BL Cr3Te4; ML-r²SCAN+rVV10 (remark: this method failed a lab check); work of adhesion: 0.390 J/m²
bilayer LaCrS4; ML-r²SCAN+rVV10 (remark: this method failed a lab check); work of adhesion: 0.376 J/m²
BL TaPt2S3; ML-r²SCAN+rVV10 (remark: this method failed a lab check); work of adhesion: 0.399 J/m²
BL Ta2PtSe6; ML-r²SCAN+rVV10 (remark: this method failed a lab check); work of adhesion: 0.343 J/m²
BL TcTe3Cl; ML-r²SCAN+rVV10 (remark: this method failed a lab check); work of adhesion: 0.298 J/m²
bilayer TiOBr; ML-r²SCAN+rVV10 (remark: this method failed a lab check); work of adhesion: 0.232 J/m²
BL CdC4N2H4Bi2; ML-r²SCAN+rVV10 (remark: this method failed a lab check); work of adhesion: 0.318 J/m²
BL Pd2SbS2; ML-r²SCAN+rVV10 (remark: this method failed a lab check); work of adhesion: 0.557 J/m²